Estimates for ideal, clean interfaces

Compound; Functional; Remark; W_sep [J m⁻²]
TiSe (10-10) (P63/mmc)/BaTiO3 (11-20) (R3m) stack; surrogate r²SCAN+rVV10; this method failed a lab check: work of separation; 1.25
TiSi2 (010) (Fddd)/LaPd3 (100) (Pm-3m) stack; surrogate r²SCAN+rVV10; -; 3.69
ScB2 (11-20) (P6/mmm)/Sr2PdO3 (001) (Immm) stack; surrogate r²SCAN+rVV10; this method failed a lab check: work of separation; 1.65
NaYS2 (0001) (R-3m)/TlCl (110) (Pm-3m) stack; surrogate r²SCAN+rVV10; -; 0.56
CrO2 (100) (P42/mnm)/Na (110) (Im-3m) stack; surrogate r²SCAN+rVV10; -; 2.25
Mo2GaC (0001) (P63/mmc)/RbLuO2 (0001) (R-3m) stack; surrogate r²SCAN+rVV10; this method failed a lab check: work of separation; 0.44
Sr3P2O8 (0001) (R-3m)/Na2S (111) (Fm-3m) stack; surrogate r²SCAN+rVV10; -; 0.63
CoSn2 (101) (I4/mcm)/Ag3PO4 (110) (P-43n) stack; surrogate r²SCAN+rVV10; this method failed a lab check: work of separation; 1.45
HfTe3 (001) (P21/m)/La (0001) (P63/mmc) stack; surrogate r²SCAN+rVV10; -; 2.09
AuSn4 (001) (Ccce)/Bi2Te3 (0001) (R-3m) stack; surrogate r²SCAN+rVV10; this method failed a lab check: work of separation; 0.37
Pm-3m YPd3(111) on P-6m2 WC(11-20); surrogate r²SCAN+rVV10; -; 4.02
TiC (100) (Fm-3m)/BPO4 (100) (I-4) stack; surrogate r²SCAN+rVV10; this method failed a lab check: work of separation; 0.37
PtGe (001) (Pnma)/ZnGeAs2 (100) (I-42d) stack; surrogate r²SCAN+rVV10; this method failed a lab check: work of separation; 1.52
TaN (10-11) (P-6m2)/Na (100) (Im-3m) stack; surrogate r²SCAN+rVV10; -; 1.22
RuB2 (110) (Pmmn)/CuCl (100) (F-43m) stack; surrogate r²SCAN+rVV10; this method failed a lab check: work of separation; 1.25
C2/m Nb2Se(001) on Pnma GeS(100); surrogate r²SCAN+rVV10; this method failed a lab check: work of separation; 0.59